Estimates for ideal, clean interfaces

F-43m InP(100) on P213 ZrOS(100)
functional: surrogate r²SCAN+rVV10
work of separation W_sep: 2.16 J/m2

P4/mmm Sr2Nb5O9(001) on Fm-3m ZrN(100)
functional: surrogate r²SCAN+rVV10
work of separation W_sep: 1.34 J/m2

YMg (100)/CuSe2 (001)
functional: surrogate r²SCAN+rVV10
work of separation W_sep: 4.76 J/m2

Tc (0001)/Ta2Ni (110)
functional: surrogate r²SCAN+rVV10
work of separation W_sep: 5.46 J/m2

Cm ScAl3N4(010) [wurtzite (11-20)] on P-3m1 Ba5Ta4O15(0001)
functional: surrogate r²SCAN+rVV10
work of separation W_sep: 0.95 J/m2

Pt (111) coating on HfO2 (001) (tetragonal zirconia type)
functional: surrogate r²SCAN+rVV10
remark: this method failed a lab check: a work of adhesion's change between two substrates
work of separation W_sep: 1.27 J/m2

Mo2N (001)/cubic ZrO2 (111)
functional: surrogate r²SCAN+rVV10
remark: this method failed a lab check: work of separation
work of separation W_sep: 1.99 J/m2

ZnP2 (001)/Ge (100)
functional: surrogate r²SCAN+rVV10
work of separation W_sep: 0.9 J/m2